Neural-network predictions for materials that may not exist:

amorphous Sn59Al22Si12Zn7 oxide / ML-r2SCAN+rVV10 (remark: a learned potential made the glass) / energy of formation: -2.15 eV/atom